Estimates from a network trained on simulations for possibly hypothetical materials.

| Crystal | Space group | Case | Method | Remark | Result |
|---|---|---|---|---|---|
| BiSc3O6 | P21/m | interstitial bismuth (Bi_{i}), growth conditions most conducive to defect formation | ML-r2SCAN with HSE06 band edges | further charges may be stable | formation energy with the Fermi level at midgap 4.94 eV |
| Mg2Si3O8 | C2/m | substitutional aluminum impurity at the silicon site (AlSi), growth conditions most conducive to defect formation | ML-r2SCAN with HSE06 band edges | further charges may be stable | formation energy with the Fermi level at midgap -0.83 eV |
| ZnAlAsSe | R3m | Li on Zn's site, in the growth that favours it most | ML-r2SCAN with HSE06 band edges | further charges may be stable | formation energy with the Fermi level at midgap 0.33 eV |
| orthorhombic perovskite PrInO3 | - | substitutional carbon impurity at the oxygen site (CO), growth conditions most conducive to defect formation | ML-r2SCAN with HSE06 band edges | further charges may be stable | formation energy with the Fermi level at midgap 4.44 eV |
| Al2SiTe | I-42d | substitutional platinum impurity at the silicon site (PtSi), growth conditions most conducive to defect formation | ML-r2SCAN+rVV10 with HSE06 band edges | further charges may be stable | formation energy with the Fermi level at midgap 2.15 eV |
| Li3PSe4 | P-43m | Ca on Li's site, in the growth that favours it most | ML-r2SCAN+rVV10 with HSE06 band edges | further charges may be stable | formation energy with the Fermi level at midgap 1.16 eV |
| Ga7As3O18 | P-1 | substitutional hafnium impurity at the arsenic site (HfAs) | an ML model of the study of a defect (r2SCAN+rVV10, against HSE06's band edges, with one trapped carrier's self-interaction removed) | further charges may be stable | ΔHf of the defect at EF = E_VBM + Eg/2 in its most favorable growth limit 1.54 eV |
| FrAc2SbTe2 | P63/mmc | substitutional tin impurity at the francium site (SnFr), growth conditions most conducive to defect formation | ML-r2SCAN with HSE06 band edges | further charges may be stable | formation energy with the Fermi level at midgap 1.33 eV |
| ordered Cd0.5Zn0.5Se | I-42d | substitutional tin impurity at the selenium site (SnSe), growth conditions most conducive to defect formation | ML-r2SCAN+rVV10 with HSE06 band edges | further charges may be stable | formation energy with the Fermi level at midgap 2.31 eV |
| FeSbSe | P21/c | substitutional arsenic impurity at the selenium site (AsSe), growth conditions most conducive to defect formation | ML-r2SCAN with HSE06 band edges | further charges may be stable | formation energy with the Fermi level at midgap 0.26 eV |
| Mg3BN3 | P4/mmm | substitutional sulfur impurity at the nitrogen site (SN), growth conditions most conducive to defect formation | ML-r2SCAN with HSE06 band edges | further charges may be stable | formation energy with the Fermi level at midgap 0.80 eV |
| YCuTeS | P21/c | hydrogen interstitial defect (H_{i}), growth conditions most conducive to defect formation | ML-r2SCAN with HSE06 band edges | further charges may be stable | formation energy with the Fermi level at midgap 1.74 eV |
| Mg2NbN3 | C2/c | interstitial H, in the growth that favours it most | ML-r2SCAN with HSE06 band edges | further charges may be stable | formation energy with the Fermi level at midgap 0.96 eV |
| Cu2GaBS4 | I-4 | substitutional phosphorus impurity at the sulfur site (PS), growth conditions most conducive to defect formation | ML-r2SCAN with HSE06 band edges | further charges may be stable | formation energy with the Fermi level at midgap 0.66 eV |
| ordered Mg0.75Cd0.25O | Pmmm | gallium interstitial defect (Ga_{i}), growth conditions most conducive to defect formation | ML-r2SCAN with HSE06 band edges | further charges may be stable | formation energy with the Fermi level at midgap 4.48 eV |
| Nb4TeSe3I12 | P2/c | chlorine interstitial defect (Cl_{i}), growth conditions most conducive to defect formation | ML-r2SCAN+rVV10 with HSE06 band edges | further charges may be stable | formation energy with the Fermi level at midgap 1.47 eV |
| chalcopyrite MgGeP2 | - | substitutional boron impurity at the germanium site (BGe) | an ML model of the study of a defect (r2SCAN, against HSE06's band edges) | further charges may be stable | ΔHf of the defect at EF = E_VBM + Eg/2 in its most favorable growth limit 1.50 eV |
| Y3TaTe7 | C2221 | substitutional zirconium impurity at the yttrium site (ZrY) | an ML model of the study of a defect (r2SCAN, against HSE06's band edges, with one trapped carrier's self-interaction removed) | further charges may be stable | ΔHf of the defect at EF = E_VBM + Eg/2 in its most favorable growth limit 0.41 eV |
| MgAlAsO | R3m | substitutional cobalt impurity at the aluminum site (CoAl) | an ML model of the study of a defect (r2SCAN, against HSE06's band edges) | further charges may be stable | ΔHf of the defect at EF = E_VBM + Eg/2 in its most favorable growth limit 2.01 eV |
| CsSb3SiO7 | P63 | substitutional chlorine impurity at the oxygen site (ClO) | an ML model of the study of a defect (r2SCAN, against HSE06's band edges, with one trapped carrier's self-interaction removed) | further charges may be stable | ΔHf of the defect at EF = E_VBM + Eg/2 in its most favorable growth limit 1.36 eV |
| BeGeAsP | I212121 | arsenic-on-phosphorus antisite defect (AsP), growth conditions most conducive to defect formation | ML-r2SCAN with HSE06 band edges | further charges may be stable | formation energy with the Fermi level at midgap 0.01 eV |
| CaCd2N2 | P-3m1 | substitutional selenium impurity at the nitrogen site (SeN), growth conditions most conducive to defect formation | ML-r2SCAN with HSE06 band edges | further charges may be stable | formation energy with the Fermi level at midgap 1.42 eV |
| CaTi2O5 | P-1 | titanium-on-calcium antisite defect (TiCa), growth conditions most conducive to defect formation | ML-r2SCAN with HSE06 band edges | further charges may be stable | formation energy with the Fermi level at midgap -2.03 eV |
| Y2Te2Se | R-3m | hydrogen interstitial defect (H_{i}) | an ML model of the study of a defect (r2SCAN+rVV10, against HSE06's band edges) | further charges may be stable | ΔHf of the defect at EF = E_VBM + Eg/2 in its most favorable growth limit 1.56 eV |